Estimates for ideal, clean interfaces

Task: estimate the ML-predicted r2SCAN+rVV10 result for LaScO3 (100) (Pnma) deposited on InP (110) (F-43m).
Answer: work of separation 1.33 J/m²

Q: What does ML-predicted r2SCAN+rVV10 give for Fdd2 Sr3As4(110) on Fm-3m LiI(100)?
A: The work of separation is 0.46 J/m².

Task: estimate the ML-predicted r2SCAN+rVV10 result for Pd (110) (Fm-3m) deposited on YP (100) (Fm-3m).
Answer: work of separation 3.12 J/m²

Q: What does ML-predicted r2SCAN+rVV10 give for TaB2 (10-11) (P6/mmm) deposited on Rb2Te (110) (Fm-3m) (remark: this method failed a lab check: work of separation)?
A: The work of separation is 0.66 J/m².